Estimated by a model fitted to DFT

At the ML-predicted r2SCAN+rVV10 level, cubic SrHg(110) on top of orthorhombic Cr3C2(100) shows a work of interfacial separation of 2.3 J/m2.

At the ML-predicted r2SCAN+rVV10 level, cubic SrMg(110) on top of rhombohedral PdCoO2(01-12) shows a work of interfacial separation of 2.5 J/m2.